Estimates for ideal, clean interfaces

According to estimated r2SCAN+rVV10, cubic BN(110) on a rhombohedral LaAlO3(11-20) substrate has a W_sep of 2.05 J/m². At the estimated r2SCAN+rVV10 level, ZnGa2O4(110) on a PbSe(110) substrate shows a W_sep of 0.82 J/m². At the estimated r2SCAN+rVV10 level, NiSi(111) on a Zn2SnO4(001) [spinel (100)] substrate (remark: this method failed a lab check: work of separation) shows a W_sep of 1.98 J/m². According to estimated r2SCAN+rVV10, Cu(100) on a NiSi(001) substrate has a W_sep of 3.2 J/m². According to estimated r2SCAN+rVV10, Fm-3m Ag(110) on Pm-3m Sr3SnO(100) has a W_sep of 1.62 J/m². According to estimated r2SCAN+rVV10, Al(111) on a δ-MoN-type MoN(10−11) substrate (remark: this method has passed no lab check, and failed one on pairs that react) has a W_sep of 2.97 J/m². At the estimated r2SCAN+rVV10 level, Au(110) on a VP(10-10) substrate shows a W_sep of 2.08 J/m². According to estimated r2SCAN+rVV10, Ga2AsP(100) [zincblende (110)] on a Mg2Sn(110) substrate has a W_sep of 0.92 J/m². At the estimated r2SCAN+rVV10 level, Fe(110) on a BeTe(111)B substrate (remark: this method failed a lab check: work of separation) shows a W_sep of 1.34 J/m². At the estimated r2SCAN+rVV10 level, TiN(001) on SrF2(111) (fluorite structure) (remark: this method failed a lab check: a work of adhesion's change between two substrates) shows a W_sep of 0.53 J/m². According to estimated r2SCAN+rVV10, V(110) on Nb2C(01−11) (anti-CdI2 structure) (remark: this method has passed no lab check, and failed one on pairs that react) has a W_sep of 4.67 J/m². At the estimated r2SCAN+rVV10 level, R-3m Sb2Te3(0001) on Fm-3m ZrO2(111) shows a W_sep of 0.31 J/m². According to estimated r2SCAN+rVV10, SrIn2O4(001) on a La2SiO5(100) substrate has a W_sep of 1.27 J/m². At the estimated r2SCAN+rVV10 level, SnSe(111) (Cmcm) on an AlSb(110) substrate shows a W_sep of 0.62 J/m². According to estimated r2SCAN+rVV10, P63/mmc Tl(0001) on I4/mmm Gd2BiO2(101) has a W_sep of 0.72 J/m². At the estimated r2SCAN+rVV10 level, LaNi2(110) on a LaZn(100) substrate shows a W_sep of 2.62 J/m². At the estimated r2SCAN+rVV10 level, Al(111) on a ruthenium diboride-type OsB2(210) substrate (remark: this method has passed no lab check, and failed one on pairs that react) shows a W_sep of 2.62 J/m². At the estimated r2SCAN+rVV10 level, AgBr(111) on an InP(111)A substrate shows a W_sep of 1.08 J/m². According to estimated r2SCAN+rVV10, CaZrO3(010) on a Sr2Nb2O7(010) substrate has a W_sep of 0.99 J/m². At the estimated r2SCAN+rVV10 level, Co2Si(100) on a CaMg2Sb2(10-11) substrate (remark: this method failed a lab check: work of separation) shows a W_sep of 2.12 J/m². At the estimated r2SCAN+rVV10 level, Tb(0001) on a NbC(100) substrate shows a W_sep of 2.84 J/m². At the estimated r2SCAN+rVV10 level, Pa-3 MgSe2(100) on F-43m AlSb(100) shows a W_sep of 1.5 J/m². At the estimated r2SCAN+rVV10 level, CoB(210) on a CoSi2(110) substrate shows a W_sep of 4.15 J/m². According to estimated r2SCAN+rVV10, Ag(001) on a scheelite-type PbWO4(101) substrate (remark: this method failed a lab check: a work of adhesion's change between two substrates) has a W_sep of 0.6 J/m². At the estimated r2SCAN+rVV10 level, SrGa4(101) on a CoAl(100) substrate shows a W_sep of 4.37 J/m². At the estimated r2SCAN+rVV10 level, PtSn(10-11) on a HfSiO4(100) substrate (remark: this method failed a lab check: work of separation) shows a W_sep of 0.77 J/m². At the estimated r2SCAN+rVV10 level, ThNi2(0001) on an Ag2F(10-10) substrate shows a W_sep of 3.59 J/m². At the estimated r2SCAN+rVV10 level, Ru4Si3(001) on a K2HgO2(001) substrate (remark: this method failed a lab check: work of separation) shows a W_sep of 1.42 J/m². At the estimated r2SCAN+rVV10 level, Ga(100) on an AgAlTe2(101) substrate (remark: this method failed a lab check: work of separation) shows a W_sep of 0.64 J/m². According to estimated r2SCAN+rVV10, TiSi2(010) (Cmcm) on a CaZrO3(010) substrate (remark: this method failed a lab check: work of separation) has a W_sep of 1.62 J/m². At the estimated r2SCAN+rVV10 level, BaAg2(011) on a CaGa2As2(11-20) substrate (remark: this method failed a lab check: work of separation) shows a W_sep of 1.22 J/m². At the estimated r2SCAN+rVV10 level, P63/mmc Hf(0001) on P63/mcm Y5Si3(0001) shows a W_sep of 3.02 J/m².